Estimates, from a fitted model

Table. ML-estimated forbidden gap [eV].
Ba$_{0.51}$Sr$_{0.34}$Ir$_4$As$_{12}$ is 0.52
HfHo$_2$Se$_5$ is 0.81
NbDy$_2$BrO$_5$ is 3.65
GaK$_3$P$_2$ is 1.48
Sm3GaS6 is 2.65
NbYON$_2$ is 1.87
LiBr$_{0.48}$Cl$_{0.52}$ is 7.86
Ga$_3$K$_3$Si$_7$S$_{20}$ is 3.72
NaS$_{10}$Cu$_2$P$_3$ is 2.04
Zr$_3$Ba$_4$O$_{10}$ (I4/mmm, No. 139) is 4.65
Ga$_{0.15}$Fe$_{0.85}$Cl$_3$ (R$\bar{3}$, No. 148) is 2.27
Fe$_2$BaS$_4$ is 0.79
GaBr$_3$O$_9$ is 4.85
Ta$_2$K$_3$N$_{11}$ is 2.90
MgCa$_2$As$_2$ is 1.74
CuRbNO$_4$ is 2.53
K6MgZn6Si3Se16 is 2.91
In0.15Ag1.82Cd0.98Ge0.09Si0.93S4 is 2.55
Se$_{10}$Y$_7$ (R32, No. 155) is 2.17
LaNb0.8Ta0.2O4 is 4.17
PbBi$_{0.92}$Sb$_{1.08}$Te$_4$ is 0.19
BeMgTe$_2$ is 3.09
Ca$_{0.2}$Ba$_{0.8}$Br$_2$H$_4$O$_2$ is 5.95
KVSe2O7 is 2.73